Estimates, from a fitted model

Each compound, then its ML-estimated linear thermal expansion coefficient [10⁻⁶/K]
Ni2MnS4 is 12.9
Al2Ag2S3Se is 6.7
InSeZr2 is 11.0
Mg0.8Mn0.2 is 21.2
Na0.94Ti0.8Ni0.2O2 (R-3m, rhombohedral) is 14.1
La2Ge3Se9 is 11.1
Ti3Si0.3Ge0.7C2 is 9.0
NbAgI2O8 is 15.5
Mg3C3N5 is 11.9
MoGeS4 is 9.8
TiC0.72N0.28 is 8.5
Ti3Si0.1Ge0.9C2 is 8.6
FeEuTeO6 is 6.4
Ti3Si0.51Ge0.49C2 is 9.3
Li0.92Cs0.08P2O4 is 23.0
Nb0.9Mo1.1 is 6.5
Sn0.6Ge0.4S is 13.6
Rh2SnZr is 10.6
NiCaO2 is 12.5
FeRb2C4S4 is 23.2
Sc0.4Hf0.6 is 8.5
Na0.94Ti0.15Ni0.85O2 is 13.9
Mg2Al2O5 is 8.2
Cr0.2V5.8 is 8.4